Surrogate-model predictions

* GaP in F-43m, N migration by the interstitial mechanism, zinc-blende, charge +1: ML-predicted HSE06 activation energy for migration 1.59 eV
* Cu2O in Pn-3m, Ag_int, q = +2, cuprite: ML-HSE06 migration barrier 0.43 eV